Estimates, from a fitted model

# ML-estimated static dielectric constant ε(0); ML-estimated band gap [electron volts]; ML-estimated high-frequency dielectric constant; ML-estimated thermal conductivity k [W/(m K)]
Al0.43B0.57N: 8.9, 6.01, 4.28, 40.6
SrSc4C5O17: 10.0, 5.56, 3.05, 3.23
AgTa0.999Nb0.001O3: 365, 3.05, 5.7, 3.68
Al0.98Fe0.02HO2: 8.6, 4.85, 2.88, 10.7
Pb0.9Ba0.1SiO3: 14.2, 4.11, 3.58, 1.63
As2Sb3O12: 8.5, 3.63, 3.24, 10.1
Ge0.65O2Si0.35: 5.9, 6.04, 2.72, 9.1
TmMn2TaO6: 21.9, 2.91, 4.37, 2.14